Surrogate-model predictions

{"formula": "AlAs", "sg": "F-43m", "case": "Ru migration by the interstitial mechanism, zinc-blende, charge 0", "xc": "surrogate HSE06 hybrid DFT", "migration barrier [eV]": 1.09}
{"formula": "bulk 2H-MoS2", "case": "interstitial In (In_i) diffusion, +3 charge state", "xc": "ML-r2SCAN meta-GGA", "migration barrier [eV]": 1.29}
{"formula": "monoclinic HfO2", "sg": "P21/c", "case": "P on O's site next to interstitial N", "xc": "estimated HSE06 hybrid DFT", "binding energy of the complex for neutral defects (positive = bound) [eV]": 2.24}
{"formula": "GaN", "case": "Li_Ga-Si_N", "xc": "ML-HSE06 hybrid DFT", "binding energy of the complex for (Li_Ga-Si_N)^5+ formed from Li_Ga^0 + Si_N^5+ (positive = bound) [eV]": 6.78}